1. orthorhombic BaAg<sub>2</sub>SnSe<sub>4</sub> (space group I222): ML-r2SCAN+rVV10 and r2SCAN maximum d<sub>33</sub> over all directions 1.7 pC/N
2. monoclinic GeLi<sub>3</sub>O<sub>9</sub> (space group Cc): ML-r2SCAN+U and HSE06 maximum d<sub>33</sub> over all directions 5.6 pC/N
3. monoclinic B<sub>2</sub>AlSbSe<sub>3</sub> (space group Cm): ML-r2SCAN+rVV10 and r2SCAN maximum d<sub>33</sub> over all directions 4.0 pC/N
4. trigonal MnHgAlF<sub>6</sub> (space group P312): ML-r2SCAN+U and HSE06 maximum d<sub>33</sub> over all directions 6.5 pC/N
5. orthorhombic yttrium oxytungstate (Y<sub>2</sub>WO<sub>6</sub>) (space group Pmn2<sub>1</sub>): ML-r²SCAN maximum d<sub>33</sub> over all directions 3.9 pC/N
6. rhombohedral Cu<sub>3</sub>PoS<sub>3</sub>Cl (space group R3m): ML-r²SCAN maximum d<sub>33</sub> over all directions 5.2 pC/N
7. tetragonal AcZrNbO<sub>6</sub> (space group P4<sub>2</sub>nm): ML-r2SCAN+U and HSE06 maximum d<sub>33</sub> over all directions 1.1 pC/N
8. hexagonal potassium bromide (KBr) (space group P6<sub>3</sub>mc): ML-r2SCAN+rVV10 and r2SCAN maximum d<sub>33</sub> over all directions 25.6 pC/N
9. orthorhombic NaBePO4 (space group Pna21): ML-r²SCAN maximum d<sub>33</sub> over all directions 3.4 pC/N
10. hexagonal ScIn<sub>5</sub>S<sub>9</sub> (space group P6<sub>3</sub>cm): ML-r²SCAN maximum d<sub>33</sub> over all directions 3.6 pC/N
11. triclinic Gd<sub>5</sub>Mo<sub>2</sub>O<sub>12</sub> (space group P1): ML-r2SCAN+U and HSE06 maximum d<sub>33</sub> over all directions 2.4 pC/N
12. Zn3Te2S (space group Cc): ML-r2SCAN+rVV10 and r2SCAN maximum d<sub>33</sub> over all directions 0.5 pC/N
13. trigonal KCdIO<sub>6</sub> (space group P312): ML-r²SCAN maximum d<sub>33</sub> over all directions 3.1 pC/N
14. monoclinic AlMnAc3S7 (space group P21, monoclinic): ML-r2SCAN and HSE06 maximum d<sub>33</sub> over all directions 34.7 pC/N
15. orthorhombic SrBe<sub>2</sub>Si<sub>2</sub>O<sub>7</sub> (space group Pmn2<sub>1</sub>): ML-r²SCAN maximum d<sub>33</sub> over all directions 4.8 pC/N
16. monoclinic MnGe<sub>2</sub>Pt<sub>3</sub>CS<sub>7</sub> (space group C2): ML-r2SCAN and PBEsol+U maximum d<sub>33</sub> over all directions 3.6 pC/N
17. Al3In2Ga2Sb7 (space group Imm2): ML-r2SCAN+rVV10 and r2SCAN maximum d<sub>33</sub> over all directions 2.1 pC/N
18. Li2In2TeSe3 (space group C2): ML-r2SCAN+rVV10 and r2SCAN maximum d<sub>33</sub> over all directions 4.9 pC/N
19. In6Ag2SnSe3S9 (space group C2): ML-r²SCAN maximum d<sub>33</sub> over all directions 8.3 pC/N
20. monoclinic ordered AgAlTe<sub>0.5</sub>Se<sub>1.5</sub> (space group C2): ML-r2SCAN+rVV10 and r2SCAN maximum d<sub>33</sub> over all directions 6.4 pC/N
21. rhombohedral Bi<sub>2</sub>BaTiTe<sub>6</sub> (space group R3): ML-r²SCAN maximum d<sub>33</sub> over all directions 38.2 pC/N
22. Sr3ZnTiWO9 (space group P63mc): ML-r²SCAN maximum d<sub>33</sub> over all directions 4.1 pC/N
23. monoclinic ordered Ga<sub>0.5</sub>In<sub>0.5</sub>VO<sub>4</sub> (space group C2): ML-r²SCAN maximum d<sub>33</sub> over all directions 5.8 pC/N
24. orthorhombic Y<sub>2</sub>SeO<sub>6</sub> (space group Pmn2<sub>1</sub>): ML-r²SCAN maximum d<sub>33</sub> over all directions 4.6 pC/N
25. tetragonal La<sub>2</sub>TeSF<sub>2</sub> (space group P4mm): ML-r²SCAN maximum d<sub>33</sub> over all directions 6.5 pC/N
26. tetragonal BeZnGe<sub>2</sub>As<sub>4</sub> (space group I-4): ML-r²SCAN maximum d<sub>33</sub> over all directions 1.4 pC/N
27. rhombohedral ordered CdTe<sub>0.5</sub>Se<sub>0.5</sub> (space group R3m): ML-r2SCAN+rVV10 and r2SCAN maximum d<sub>33</sub> over all directions 4.2 pC/N
28. triclinic BaAg<sub>2</sub>HfSe<sub>3</sub>S (space group P1): ML-r2SCAN+rVV10 and r2SCAN maximum d<sub>33</sub> over all directions 10.4 pC/N
29. SrP2 (space group Cc): ML-r²SCAN maximum d<sub>33</sub> over all directions 4.1 pC/N
30. triclinic Y<sub>5</sub>W<sub>2</sub>O<sub>12</sub> (space group P1): ML-r2SCAN+U and HSE06 maximum d<sub>33</sub> over all directions 2.5 pC/N
31. triclinic selenium monosulfide (SeS) (space group P1): ML-r2SCAN+rVV10 and r2SCAN maximum d<sub>33</sub> over all directions 43.4 pC/N
32. hexagonal La<sub>3</sub>MnBS<sub>7</sub> (space group P6<sub>3</sub>): ML-r2SCAN and HSE06 maximum d<sub>33</sub> over all directions 31.0 pC/N